compound & symmetry & method & net magnetization [T] \\
\hline
nickel strontium oxide (NiSr$_{11}$O$_{18}$) & No. 1 & ML-hybrid DFT (HSE06) & 0.02 \\